Compound & Theory & Remark & Work of separation [J/m²] \\
\hline
R-3m SrCN2(01-12) on Ia-3 La2O3(110) & ML-r2SCAN+rVV10 & this method failed a lab check & 1.1 \\
orthorhombic P(010) on top of cubic ZnTe(110) & ML-r2SCAN+rVV10 & this method failed a lab check & 0.2 \\
cubic CuBr(100) on top of face-centered cubic Au(111) & ML-r2SCAN+rVV10 & this method failed a lab check & 1.0 \\
Fm-3m BaF2(111) on Cmcm V2B3(010) & ML-r2SCAN+rVV10 & this method failed a lab check & 1.2 \\